compound	symmetry	case	theory	remark	formation energy ΔE$_{f}$ with the Fermi level at the center of the bandgap [eV]
V2O3(SeO3)2	P21/c	interstitial H, in the growth that favours it most	ML-r2SCAN+rVV10 with HSE06 band edges	further charges may be stable	-0.29
GaScS$_{3}$	P6$_{1}$	interstitial scandium (Sc$_\text{i}$), in the growth that favours it most	ML-r2SCAN+rVV10 with HSE06 band edges	further charges may be stable	0.70